Surrogate-model predictions

Formula	Symmetry	System	Method	Result
monoclinic ZrO2	P21/c	fluorine on the oxygen site next to a Fe_i interstitial	ML-HSE06	binding energy (positive if they attract) (F_O(+1) + Fe_i(-1) → F_O–Fe_i(0)) 0.42 eV
monoclinic HfO2	P21/c	substitutional Fe on the Hf site immediately neighbouring I on the O sublattice	estimated HSE06	binding energy (positive if they attract) (Fe_Hf(-1) + I_O(+3) → Fe_Hf–I_O(+2)) 2.06 eV
wurtzite BeO	-	P substituting for O directly beside one Ni atom in an interstitial position	ML-predicted HSE06	charge-neutral pair binding energy 3.42 eV
α-quartz SiO2	-	single As atom replacing Si immediately neighbouring K substituting for Si	ML-predicted HSE06	binding energy (positive if they attract) (Fermi level at the conduction band's bottom) -2.81 eV
4H-SiC	-	nearest-neighbour configuration of the S-on-Si substitution and interstitial F	estimated HSE06	binding energy for S_Si(+1) + F_i(-1) → S_Si–F_i(0) 1.04 eV
wurtzite GaN	-	In on Ga's site next to a vacancy of N	estimated HSE06	energy released by the reaction In_Ga(0) + v_N(+2) → In_Ga–v_N(+2) 0.39 eV
α-Al2O3	-	Si on Al's site next to Sn on Al's site	ML-predicted HSE06	binding energy of the neutral pair 2.65 eV
rhombohedral LaAlO3	-	nearest-neighbor pair of substitutional Na on the La sublattice and Ga substituting for Al	ML-predicted HSE06	binding energy with pair and constituents neutral 0.22 eV